1. amorphous La38Si26Al26Mg10 oxide: ML-r2SCAN (remark: a learned potential made the glass) estimated band gap including tail states 4.34 eV
2. amorphous Ge28Si6Te29Se37: ML-r2SCAN+D3 (remark: a learned potential made the glass) ΔE_form -0.10 eV atom⁻¹
3. Mn2BiSb(210) slab (P4mm): ML-r2SCAN workfunction 4.27 eV
4. Rb4Th2(P2Se6)3 (P-1), Sb dopant on a Se site: ML-HSE06 (remark: further charges may be stable) trap level E_t − E_v (0/−1) 1.25 eV
5. CrO2Cl2 (Pmc21), N dopant on an O site: ML-r2SCAN+rVV10 with HSE06 band edges (remark: further charges may be stable) trap level E_t − E_v (0/−1) 2.01 eV
6. BaSrGa2Se5(010) slab (Pca21): ML-r2SCAN+rVV10 ionization potential 5.50 eV
7. YScO2(O2) (P1): ML-r2SCAN E_form -3.18 eV atom⁻¹
8. Na3NbSe2Te2 (Cmm2), Na-on-Nb antisite: ML-HSE06 (remark: further charges may be stable) trap level E_t − E_v (0/−1) 0.97 eV
9. cubic Co2FeAl(110) contact to cubic CaO(100): ML-r2SCAN+rVV10 with HSE06 band edges (remark: this method failed a lab check) electron injection barrier 2.46 eV
10. Tl8TiO6 (R-3), Sn dopant on a Tl site: ML-r2SCAN with HSE06 band edges (remark: further charges may be stable) trap level E_t − E_v (0/−1) 1.47 eV
11. In3O3N (R-3m), Sn on In's site: ML-r2SCAN with HSE06 band edges (remark: further charges may be stable) trap level E_t − E_v (+1/0) 1.48 eV
12. ONbRu2 (P4/mmm): ML-r2SCAN E_form -0.75 eV atom⁻¹